ML-r2SCAN with HSE06's shift predicts that amorphous Se-S-Si (39 at.% S and 6 at.% Si, balance Se) (remark: a learned potential made the glass; this method failed a lab check) has a predicted band gap energy by the Tauc method of 1.75 eV.